Estimates from a network trained on simulations for materials that may not exist (not simulated directly).

ML-r2SCAN+rVV10 with HSE06 band edges run on phosphorene monolayer contacted by As(0001) (remark: this method failed a lab check) finished: n-type SBH = 0.6 eV
ML-r2SCAN+rVV10 with HSE06 band edges run on monolayer Bi2Te3 on NbSe2 (remark: this method failed a lab check) finished: n-type SBH = 0.4 eV
ML-r2SCAN+rVV10 with HSE06 band edges run on MoSi2N4 monolayer contacted by Cu(100) (remark: this method failed a lab check) finished: n-type SBH = 0.1 eV
ML-r2SCAN+rVV10 with HSE06 band edges run on BiOI monolayer contacted by W(100) (remark: this method failed a lab check) finished: n-type SBH = -0.7 eV
ML-r2SCAN+rVV10 with HSE06 band edges run on Sb2Te3 monolayer contacted by Ti2CCl2 (remark: this method failed a lab check) finished: n-type SBH = 0.2 eV
ML-r2SCAN+rVV10 with HSE06 band edges run on HfSe2 monolayer contacted by CoSi2(111) (remark: this method failed a lab check) finished: n-type SBH = 0.3 eV
ML-r2SCAN+rVV10 with HSE06 band edges run on BiOI monolayer contacted by Au(111) (remark: this method failed a lab check) finished: n-type SBH = -0.2 eV
ML-r2SCAN+rVV10 with HSE06 band edges run on BiOI monolayer contacted by Pt(100) (remark: this method failed a lab check) finished: n-type SBH = -0.2 eV